| crystal | space group | method | remark | result |
|---|---|---|---|---|
| amorphous Hf₀.₅Al₀.₅O₀.₂₉₁N₀.₉₇₃ | - | ML-r²SCAN with HSE06's shift | a learned potential made the glass; this method failed a lab check | predicted Tauc band gap 3.3 eV |
| Pb₂CuLi₃O₄ | P6₃/mmc | ML-r2SCAN | without LO-TO splitting | highest phonon wavenumber at q = 0 (without LO–TO splitting) 674 1/cm |